Estimates, from a fitted model

Columns: ML-estimated mean atomic volume [Å³]; ML-estimated highest phonon frequency ω_max [cm⁻¹]
cesium strontium chloride (CsSrCl<sub>3</sub>): 34.7 225
Li5(PO4)Se: 11.41 981
K3ZrGeS6: 26.2 464
Cs<sub>2</sub>VAgSe<sub>4</sub>: 33.6 352
C<sub>6</sub>H<sub>4</sub>Cl<sub>5</sub>Sb<sub>2</sub>S<sub>4</sub>: 19.28 2703
HoSb<sub>2</sub>: 26.6 170
KErCl<sub>4</sub> (Pnma, #62): 29.2 274
NdHBr2: 24.2 885
CrHP<sub>2</sub>Cl<sub>6</sub>O<sub>3</sub>: 21.1 1611
Mg4Ge6Rh7: 15.48 337
K2Ga12S19: 22.5 425
Zr<sub>2</sub>Co<sub>3</sub>Si<sub>4</sub>: 13.75 456
VGe<sub>3</sub>C<sub>1.5</sub>Cd<sub>1.5</sub>N<sub>2</sub>O<sub>9</sub>: 14.82 1598
LaVNdTeS2: 24.1 318
LuFe<sub>4</sub>Pb: 15.68 282
Cs<sub>2</sub>K<sub>2</sub>VSeF<sub>5</sub>: 21.7 455
K<sub>2</sub>Sb<sub>2</sub>Se<sub>3</sub>O<sub>9</sub>F<sub>2</sub>: 16.16 839
PN: 13.00 961
W<sub>2</sub>SO<sub>7</sub> (Pmn2<sub>1</sub>, #31): 14.45 1147
Sr<sub>4</sub>LiNb<sub>3</sub>O<sub>12</sub> (P6<sub>3</sub>mc, #186): 13.02 869
sodium permanganate (NaMnO<sub>4</sub>): 14.11 932
Ca<sub>3</sub>P<sub>2</sub>S<sub>8</sub>: 22.7 597
Y<sub>4</sub>Sn<sub>20</sub>Ni<sub>11</sub>: 19.84 238
ScTl<sub>2</sub>H<sub>11</sub>C<sub>4</sub>Se<sub>2</sub> (P2<sub>1</sub>/c, #14): 13.45 2840
CoZn: 12.38 253
Zn<sub>2</sub>Cu(PO<sub>4</sub>)<sub>2</sub>: 11.57 1172
RbSeNO3F4: 15.57 1368
Gd<sub>3</sub>Ni<sub>2</sub>O<sub>7</sub>: 11.78 589
MgSr<sub>2</sub>CrS<sub>6</sub>: 21.5 433
KTl<sub>3</sub>Mo<sub>2</sub>O<sub>8</sub>: 18.90 890
Ta<sub>2</sub>CoF<sub>13</sub>: 13.83 765
FeC<sub>4</sub>H<sub>12</sub>NBr<sub>4</sub>: 13.08 2883